Task: estimate the ML-r2SCAN meta-GGA result for LaSi in contact with c-BN(110).
Answer: interface energy 2.81 J/m²

Q: What does ML-r2SCAN meta-GGA give for Nb3Ir on InAlP2(110)?
A: The interface energy is 0.73 J/m².

Q: What does ML-r2SCAN meta-GGA give for TiPdGe in contact with Si(001), with P segregated at the interface?
A: The interface energy is 0.61 J/m².

Q: What does ML-r2SCAN meta-GGA give for YSe on AlGaAs2(001)?
A: The interface energy is -0.08 J/m².

Q: What does ML-r2SCAN meta-GGA give for HfPd$_{3}$ in contact with CdTe(001)?
A: The interface energy is 1.05 J/m².

Task: estimate the ML-r2SCAN meta-GGA result for Be$_{4}$B in contact with CdZnTe$_{2}$(001).
Answer: interface energy 1.26 J/m²

Q: What does ML-r2SCAN meta-GGA give for TiCu$_{2}$Al in contact with Si(001)?
A: The interface energy is 0.95 J/m².

Task: estimate the ML-r2SCAN meta-GGA result for Rh2Ge on CdTe(001).
Answer: interface energy 0.93 J/m²

Task: estimate the ML-r2SCAN meta-GGA result for YRh$_{2}$ in contact with ZnS(110).
Answer: interface energy -0.25 J/m²

Task: estimate the ML-r2SCAN meta-GGA result for Pd3B on ZnO(000-1).
Answer: interface energy 1.19 J/m²

Task: estimate the ML-r2SCAN meta-GGA result for TiNi in contact with H-terminated diamond(111).
Answer: interface energy 0.93 J/m²

Q: What does ML-r2SCAN meta-GGA give for VCoSi in contact with InGaP$_{2}$(110)?
A: The interface energy is 1.52 J/m².

Task: estimate the ML-r2SCAN meta-GGA result for FePt in contact with β-Ga$_{2}$O$_{3}$(001).
Answer: interface energy 2.25 J/m²

Task: estimate the ML-r2SCAN meta-GGA result for TaGe$_{2}$ in contact with GaSb(001).
Answer: interface energy 1.21 J/m²

Task: estimate the ML-r2SCAN meta-GGA result for Yb3Si5 on InP(001).
Answer: interface energy 0.18 J/m²

Q: What does ML-r2SCAN meta-GGA give for Hf$_{2}$Au in contact with InP(110)?
A: The interface energy is -0.11 J/m².